Surrogate-model predictions

With ML-r²SCAN+rVV10, we obtain for Pnnm PtGe2(101) on P63/mmc C(0001) a work of separation W_sep of 0.39 J m-2.
With ML-r²SCAN+rVV10, we obtain for hexagonal terbium (101̄1) grown on CsCl-type TiTc (110) a work of separation W_sep of 3.25 J m-2.
With ML-r²SCAN+rVV10, we obtain for scheelite zirconium germanate (112) grown on cubic zirconia (111) a work of separation W_sep of 2.89 J m-2.
Calculations on hexagonal molybdenum mononitride (101̄0) grown on cubic lithium chloride (100) with ML-r²SCAN+rVV10 (remark: this method failed a lab check: work of separation) yield a work of separation W_sep of 0.71 J m-2.
With ML-r²SCAN+rVV10, we obtain for orthorhombic Ta₅B₆ (010) grown on hexagonal magnesium diboride (0001) a work of separation W_sep of 5.38 J m-2.
With ML-r²SCAN+rVV10, we obtain for cubic scandium arsenide (100) grown on orthorhombic Ag₃Sn (001) a work of separation W_sep of 0.92 J m-2.
With ML-r²SCAN+rVV10, we obtain for P63/mmc Ru(10-10) on P63/mmc Re(0001) a work of separation W_sep of 5.87 J m-2.
With ML-r²SCAN+rVV10, we obtain for tetragonal ditungsten boride (001) grown on tetragonal zinc germanium phosphide (100) (remark: this method failed a lab check: work of separation) a work of separation W_sep of 3.38 J m-2.
Calculations on ruthenium aluminide (110)/N-terminated molybdenum mononitride (112̄0) with ML-r²SCAN+rVV10 (remark: this method has passed no lab check, and failed one on pairs that react) yield a work of separation W_sep of 2.65 J m-2.
With ML-r²SCAN+rVV10, we obtain for cubic Ir₃Ge₇ (100) grown on tetragonal PdHg (111) a work of separation W_sep of 2.38 J m-2.
Calculations on cubic zinc gallate (100) grown on cubic ruthenium disulfide (100) with ML-r²SCAN+rVV10 yield a work of separation W_sep of 1.58 J m-2.
With ML-r²SCAN+rVV10, we obtain for cubic germanium telluride (111) grown on trigonal SrMg₂Bi₂ (0001) a work of separation W_sep of 0.54 J m-2.
With ML-r²SCAN+rVV10, we obtain for tetragonal dicobalt boride (211) grown on tetragonal cadmium tin phosphide (101) (remark: this method failed a lab check: work of separation) a work of separation W_sep of 2.25 J m-2.
Calculations on orthorhombic dimolybdenum carbide (111) grown on t-HfO₂ (001) with ML-r²SCAN+rVV10 (remark: this method failed a lab check: work of separation) yield a work of separation W_sep of 1.9 J m-2.
With ML-r²SCAN+rVV10, we obtain for potassium (110)/vanadium nitride (001) (remark: this method has passed no lab check, and failed one on pairs that react) a work of separation W_sep of 0.66 J m-2.
Calculations on cobalt aluminide (110)/barium oxide (001) with ML-r²SCAN+rVV10 (remark: this method failed a lab check: a work of adhesion's change between two substrates) yield a work of separation W_sep of 0.7 J m-2.
With ML-r²SCAN+rVV10, we obtain for I-4 Cu2ZnGeTe4(001) on R-3m NaErS2(10-14) a work of separation W_sep of 0.54 J m-2.
With ML-r²SCAN+rVV10, we obtain for MgCu2-type ZrW₂ (110) grown on cubic LaNi₂ (110) a work of separation W_sep of 4.51 J m-2.
Calculations on tetragonal Nb₅Se₄ (110) grown on hexagonal strontium (101̄0) with ML-r²SCAN+rVV10 yield a work of separation W_sep of 1.43 J m-2.
Calculations on Fm-3m InTe(100) on Fd-3m Fe3O4(111) with ML-r²SCAN+rVV10 yield a work of separation W_sep of 1.48 J m-2.
With ML-r²SCAN+rVV10, we obtain for rhombohedral sodium nitrate (101̄4) grown on orthorhombic AlGaN₂ (010) [wurtzite (10-10)] a work of separation W_sep of 0.86 J m-2.
With ML-r²SCAN+rVV10, we obtain for tetragonal Ti₅Si₄ (001) grown on body-centered cubic sodium (100) a work of separation W_sep of 1.23 J m-2.
Calculations on monoclinic Ir₄Si₅ (001) grown on CsCl-type TbMg (100) with ML-r²SCAN+rVV10 yield a work of separation W_sep of 3.61 J m-2.
With ML-r²SCAN+rVV10, we obtain for tetragonal Cu₂HgGeS₄ (001) grown on tetragonal praseodymium oxychloride (001) a work of separation W_sep of 0.45 J m-2.